Surrogate-model predictions

formula, symmetry, case, method, result
4H-SiC, -, Pd_{C}-P_{C}, surrogate hybrid DFT (HSE06), Eb (energy released on pairing) for P_{C}^{+1} + Pd_{C}^{-1} → (P_{C}-Pd_{C})^{0} 0.41 eV
AlAs, -, Na_{i}-Ta_{Al}, ML-predicted hybrid DFT (HSE06), Eb (energy released on pairing) for Ta_{Al}^{0} + Na_{i}^{+1} + e⁻ → (Ta_{Al}-Na_{i})^{0} 0.28 eV
zinc-blende SiGe, -, "V_{Ge}-Mg_{Si}, an ordered alloy", ML-predicted hybrid DFT (HSE06), Eb (energy released on pairing) for Mg_{Si}^{-2} + V_{Ge}^{0} → (Mg_{Si}-V_{Ge})^{-2} 1.47 eV
GaN, -, Cl_{i}-Zn_{Ga}, ML-predicted hybrid DFT (HSE06), Eb (energy released on pairing) for neutral defects 3.15 eV
monoclinic HfO2, P21/c, Ag on Hf's site next to N on O's site, ML-estimated hybrid DFT (HSE06), Eb (energy released on pairing) for Ag_{Hf}^{-1} + N_{O}^{-1} → (Ag_{Hf}-N_{O})^{-2} 1.32 eV
sapphire (Al2O3), -, Mo_{Al}-Li_{Al}, surrogate hybrid DFT (HSE06), Eb (energy released on pairing) for Li_{Al}^{-1} + Mo_{Al}^{+3} → (Li_{Al}-Mo_{Al})^{+2} 1.77 eV
β-Si3N4, P63/m, Ca on Si's site next to Mg on Si's site, ML-hybrid DFT (HSE06), Eb (energy released on pairing) for Ca_{Si}^{0} + Mg_{Si}^{-1} → (Ca_{Si}-Mg_{Si})^{-1} 1.06 eV
zinc-blende ZnSe, F-43m, Y on Zn's site next to Y on Zn's site, ML-estimated hybrid DFT (HSE06), Eb (energy released on pairing) for Y_{Zn}^{+1} + Y_{Zn}^{+1} + e⁻ → (Y_{Zn}-Y_{Zn})^{+1} -0.2 eV
2H-WS2, -, H_{i}-Zr_{W}, estimated hybrid DFT (HSE06), Eb (energy released on pairing) for Zr_{W}^{-2} + H_{i}^{+1} → (Zr_{W}-H_{i})^{-1} 1.52 eV
alpha-SnO, No. 129, Hf_{Sn}-Al_{Sn}, estimated hybrid DFT (HSE06), Eb (energy released on pairing) for Fermi level in the middle of the gap 0.05 eV
baddeleyite (ZrO2), -, Ni_{i}-Li_{i}, ML-hybrid DFT (HSE06), Eb (energy released on pairing) for Li_{i}^{+1} + Ni_{i}^{+2} → (Li_{i}-Ni_{i})^{+3} -0.18 eV
beta-Ga2O3, No. 12, Nb_{Ga}-F_{O}, estimated hybrid DFT (HSE06), Eb (energy released on pairing) for Fermi level at the host's own trapped hole's level -0.95 eV
α-quartz GeO2, -, Mo_{Ge}-Cd_{Ge}, ML-estimated hybrid DFT (HSE06), Eb (energy released on pairing) for Fermi level at the host's own trapped hole's level 0.09 eV
ZnTe, -, H_{i}-In_{Zn}, ML-predicted hybrid DFT (HSE06), Eb (energy released on pairing) for In_{Zn}^{+1} + H_{i}^{+1} → (In_{Zn}-H_{i})^{+2} -0.3 eV
ZnO, -, S_{O}-N_{O}, ML-estimated hybrid DFT (HSE06), Eb (energy released on pairing) for N_{O}^{-1} + S_{O}^{0} → (N_{O}-S_{O})^{-1} -0.02 eV
wurtzite AlN, P63mc, As on N's site next to Ti on Al's site, estimated hybrid DFT (HSE06), Eb (energy released on pairing) for As_{N}^{+3} + Ti_{Al}^{+1} → (As_{N}-Ti_{Al})^{+4} -0.98 eV